Estimated by a model fitted to DFT

P63/mmc Co(0001)/Pn-3m Cu2O(110) junction / ML-predicted r²SCAN+rVV10 (remark: this method failed a lab check: work of separation) / interfacial work of separation: 2.23 J m-2
I4/mmm NbGa3(112) on R-3c Ga2O3(01-12) / ML-predicted r²SCAN+rVV10 (remark: this method failed a lab check: work of separation) / interfacial work of separation: 1.69 J m-2
P-6m2 WN(0001)/P3121 AlPO4(10-10) junction / ML-predicted r²SCAN+rVV10 (remark: this method failed a lab check: work of separation) / interfacial work of separation: 1.2 J m-2
I4/mcm Ta2Si(112)/P63/mmc MgMoN2(10-10) junction / ML-predicted r²SCAN+rVV10 (remark: this method failed a lab check: work of separation) / interfacial work of separation: 2.78 J m-2
P-3m1 Ni2In3(0001) on Fm-3m HfB12(111) / ML-predicted r²SCAN+rVV10 / interfacial work of separation: 2.44 J m-2
R-3m SrSn2As2(0001)/Pm-3m TmAu(100) junction / ML-predicted r²SCAN+rVV10 / interfacial work of separation: 1.68 J m-2
Cmcm SrSn(111)/Fd-3m Ge(100) junction / ML-predicted r²SCAN+rVV10 (remark: this method failed a lab check: work of separation) / interfacial work of separation: 1.35 J m-2
I-42m Cu2CdGeTe4(110)/Ama2 Sr2GeSe4(010) junction / ML-predicted r²SCAN+rVV10 / interfacial work of separation: 0.62 J m-2